Surrogate-model predictions

Scandium on the hafnium site adjacent to nitrogen on the oxygen site in monoclinic hafnium(IV) oxide (space group #14) was studied in ML-DFT-HSE06 (remark: shallow levels aren't counted), where its ε(4+/3+) − E_v equals 0.75 eV.
Within ML-estimated DFT-r2SCAN, indium hopping between interstitial positions in rhombohedral lithium metatantalate (space group #161) (q = +3) is found to have a migration barrier of 2.35 eV.
Fluorine in an interstitial position adjacent to carbon on the zirconium site in baddeleyite (zirconium(IV) oxide) was studied in ML-predicted DFT-HSE06 (remark: shallow levels aren't counted), where its ε(-/3-) − E_v equals 4.4 eV.
Within ML-predicted DFT-HSE06, sulfur on the carbon site adjacent to oxygen on the silicon site in 4H-carborundum (remark: shallow levels aren't counted) is found to have an E_c − ε(+/0) of 1.37 eV.
Sr on Y's site next to interstitial O in cubic Y2O3 (space group Ia-3) was studied in estimated DFT-HSE06 (remark: shallow levels aren't counted), where its E_c − ε(+/0) equals 4.72 eV.
Within ML-DFT-HSE06, a vacant aluminum site adjacent to selenium on the oxygen site in rhombohedral perovskite lanthanum aluminium oxide (remark: shallow levels aren't counted) is found to have an ε(+/-) − E_v of 1.97 eV.
Copper in an interstitial position adjacent to carbon on the boron site in cubic boron nitride was studied in ML-DFT-HSE06, where its binding energy of the complex (positive means attraction) for C(B)⁺ + Cu(i)⁻ ⇌ (C(B)–Cu(i))⁰ equals 2.73 eV.
A vacant boron site adjacent to sodium on the boron site in c-boron monoarsenide was studied in estimated DFT-HSE06 (remark: shallow levels aren't counted), where its ε(2-/3-) − E_v equals 1.72 eV.
Tungsten on the zirconium site adjacent to lanthanum on the zirconium site in hafnium zirconate (space group #7) (alloy with ordered site occupancy) was studied in ML-estimated DFT-HSE06, where its binding energy of the complex (positive means attraction) for La(Zr)⁻ + W(Zr)⁴⁻ ⇌ (La(Zr)–W(Zr))⁵⁻ equals -0.12 eV.
Indium on the aluminum site adjacent to carbon on the nitrogen site in 2H-aluminium nitride was studied in ML-estimated DFT-HSE06, where its binding energy of the complex (positive means attraction) for neutral pair from neutral constituents equals 0.36 eV.
Within ML-predicted DFT-HSE06, Mg on Al's site next to a vacancy of Al in zinc-blende AlAs (space group F-43m) (remark: shallow levels aren't counted) is found to have an ε(3-/4-) − E_v of 1.96 eV.
Within surrogate DFT-HSE06, beryllium in an interstitial position adjacent to substitutional titanium in diamond cubic elemental silicon is found to have a binding energy of the complex (positive means attraction) for E_F at the VBM of 0.35 eV.